C<sub>14</sub>H<sub>17</sub>NO (#2) | ML-r2SCAN+rVV10 (remark: without LO-TO splitting) | highest zone-center phonon: 3189 cm⁻¹
Ba16YAg8Sc7O32 (P21/c) | ML-r²SCAN (remark: without LO-TO splitting) | highest zone-center phonon: 662 cm⁻¹
BaLa<sub>2</sub>ZrO<sub>6</sub> (#14) | ML-HSE (remark: without LO-TO splitting) | highest zone-center phonon: 662 cm⁻¹
LaScSb2 (C2221) | ML-r²SCAN (remark: without LO-TO splitting) | highest zone-center phonon: 215 cm⁻¹
BaAl<sub>2</sub>GeO<sub>3</sub>N<sub>2</sub> (#19) | ML-r2SCANh (remark: without LO-TO splitting) | highest zone-center phonon: 946 cm⁻¹
Ca<sub>3</sub>Al<sub>2</sub>O<sub>6</sub> (#148) | ML-PBE0 (remark: without LO-TO splitting) | highest zone-center phonon: 901 cm⁻¹
TlSrSb (#62) | ML-r2SCAN+rVV10 (remark: without LO-TO splitting) | highest zone-center phonon: 132 cm⁻¹
MgHfV<sub>2</sub>O<sub>6</sub> (#1) | ML-r2SCAN+U (remark: without LO-TO splitting) | highest zone-center phonon: 692 cm⁻¹
Sr<sub>3</sub>PbZnO<sub>6</sub> (#167) | ML-r2SCAN+U (remark: without LO-TO splitting) | highest zone-center phonon: 560 cm⁻¹
YAgHfS<sub>4</sub> (#74) | ML-r²SCAN (remark: without LO-TO splitting) | highest zone-center phonon: 352 cm⁻¹
LaY2Fe3Co6O18 (Pna21) | ML-r²SCAN (remark: without LO-TO splitting) | highest zone-center phonon: 698 cm⁻¹
Ba2AsF8 (C2/m) | ML-r²SCAN (remark: without LO-TO splitting) | highest zone-center phonon: 605 cm⁻¹
CaAgSeF (C2/m) | ML-r²SCAN (remark: without LO-TO splitting) | highest zone-center phonon: 315 cm⁻¹
CsBe2H5 (P4132) | ML-r²SCAN (remark: without LO-TO splitting) | highest zone-center phonon: 2087 cm⁻¹
RaLaAlO4 (P212121) | ML-LDA (remark: without LO-TO splitting) | highest zone-center phonon: 791 cm⁻¹
SiAg<sub>2</sub>BiO<sub>4</sub> (#33) | ML-r²SCAN (remark: without LO-TO splitting) | highest zone-center phonon: 971 cm⁻¹
Rb<sub>4</sub>Na<sub>8</sub>V<sub>3</sub>AsO<sub>16</sub> (#2) | ML-r²SCAN (remark: without LO-TO splitting) | highest zone-center phonon: 898 cm⁻¹
NdPmF<sub>6</sub> (#150) | ML-r2SCAN+rVV10 (remark: without LO-TO splitting) | highest zone-center phonon: 466 cm⁻¹
Rb<sub>5</sub>Co<sub>3</sub>O<sub>6</sub> (#122) | ML-r2SCAN+U (remark: without LO-TO splitting) | highest zone-center phonon: 703 cm⁻¹
Bi2ZnVO6 (R3) | ML-r2SCAN+U (remark: without LO-TO splitting) | highest zone-center phonon: 680 cm⁻¹
PbHg<sub>7</sub>Zn<sub>8</sub>S<sub>16</sub> (#14) | ML-r2SCANh (remark: without LO-TO splitting) | highest zone-center phonon: 347 cm⁻¹
LiBeBi (#186) | ML-r2SCAN+rVV10 (remark: without LO-TO splitting) | highest zone-center phonon: 444 cm⁻¹
BeAlSiAs<sub>3</sub> (#43) | ML-r²SCAN (remark: without LO-TO splitting) | highest zone-center phonon: 521 cm⁻¹
KLaS2 (R-3m) | ML-r2SCAN+rVV10 (remark: without LO-TO splitting) | highest zone-center phonon: 251 cm⁻¹
PtC<sub>2</sub>O<sub>4</sub>·2H<sub>2</sub>O (#15) | ML-r2SCAN+U+rVV10 (remark: without LO-TO splitting) | highest zone-center phonon: 3555 cm⁻¹
SrPtS<sub>3</sub> (#1) | ML-r2SCAN+rVV10 (remark: without LO-TO splitting) | highest zone-center phonon: 401 cm⁻¹
CsBaHf<sub>6</sub>N<sub>9</sub> (#1) | ML-r²SCAN (remark: without LO-TO splitting) | highest zone-center phonon: 787 cm⁻¹
AgCo<sub>5</sub>S<sub>8</sub> (#216) | ML-r²SCAN (remark: without LO-TO splitting) | highest zone-center phonon: 411 cm⁻¹
Zr<sub>3</sub>CAs (#63) | ML-r²SCAN (remark: without LO-TO splitting) | highest zone-center phonon: 555 cm⁻¹
SrTi<sub>2</sub>O<sub>5</sub> (#5) | ML-r²SCAN (remark: without LO-TO splitting) | highest zone-center phonon: 865 cm⁻¹
SrSn<sub>3</sub>F<sub>12</sub> (#5) | ML-r²SCAN (remark: without LO-TO splitting) | highest zone-center phonon: 597 cm⁻¹
NaVIn<sub>3</sub>O<sub>8</sub> (#3) | ML-r2SCANh (remark: without LO-TO splitting) | highest zone-center phonon: 794 cm⁻¹